{"formula": "orthorhombic Pb2Ti2O5", "sg": "Cmc2_1", "xc": "ML-r2SCAN+U", "predicted VBM–CBM gap [eV]": 0.00}
{"formula": "C16H38Cl4O4", "sg": "P-1", "xc": "ML-r2SCAN+rVV10", "predicted VBM–CBM gap [eV]": 5.71}
{"formula": "rhombohedral Bi6USe12", "sg": "R-3", "xc": "ML-r2SCAN+rVV10", "predicted VBM–CBM gap [eV]": 0.76}
{"formula": "monoclinic Cr4Sn2O7I2", "sg": "P2_1/m", "xc": "ML-r2SCAN+U", "predicted VBM–CBM gap [eV]": 1.45}